{"compound": "Sr2HfAl6GaPd3", "space_group": "Fmmm, no. 69", "method": "ML-r2SCAN", "modulus of elasticity in shear [GPa]": 46.9}
{"compound": "Na2MnF6", "space_group": "P31c", "method": "ML-r2SCAN+U", "modulus of elasticity in shear [GPa]": 17.4}
{"compound": "Hf4Ta8Mn3Al9W6", "space_group": "P4/mmm", "method": "ML-r2SCAN", "modulus of elasticity in shear [GPa]": 98}
{"compound": "CaBeO2", "space_group": "Cmce, no. 64", "method": "ML-r2SCAN", "modulus of elasticity in shear [GPa]": 67}
{"compound": "La2AuZnGe2", "space_group": "P-6m2, no. 187", "method": "ML-r2SCAN", "modulus of elasticity in shear [GPa]": 46.5}
{"compound": "ordered MoI0.5Cl1.5O10", "space_group": "R-3m, no. 166", "method": "ML-r2SCAN+rVV10", "modulus of elasticity in shear [GPa]": 16.2}
{"compound": "LaZn2", "space_group": "P6/mmm, no. 191", "method": "ML-r2SCAN", "modulus of elasticity in shear [GPa]": 20.7}
{"compound": "MgAl2Cu3Pd5", "space_group": "P6_3/mmc, no. 194", "method": "ML-PBEsol", "modulus of elasticity in shear [GPa]": 55}
{"compound": "La2Sc2Si2B", "space_group": "I4/mmm, no. 139", "method": "ML-r2SCAN", "modulus of elasticity in shear [GPa]": 46.2}
{"compound": "LiMgNbO4", "space_group": "P4_122, no. 91", "method": "ML-r2SCAN", "modulus of elasticity in shear [GPa]": 57}
{"compound": "VCo3", "space_group": "Fm-3m, no. 225", "method": "ML-r2SCAN", "modulus of elasticity in shear [GPa]": 105}
{"compound": "Hf3Ru3GeSb2", "space_group": "P-62m", "method": "ML-r2SCAN", "modulus of elasticity in shear [GPa]": 72}
{"compound": "C13H10N2O4", "space_group": "P-1, no. 2", "method": "ML-r2SCAN+rVV10", "modulus of elasticity in shear [GPa]": 6.0}
{"compound": "Pt5ReSi2", "space_group": "P-4m2, no. 115", "method": "ML-r2SCAN", "modulus of elasticity in shear [GPa]": 75}
{"compound": "BaPt4Au8", "space_group": "I4/mmm, no. 139", "method": "ML-r2SCAN", "modulus of elasticity in shear [GPa]": 32.3}
{"compound": "Hf10Al7Ga2Cu7Os4", "space_group": "Fm-3m, no. 225", "method": "ML-r2SCAN", "modulus of elasticity in shear [GPa]": 81}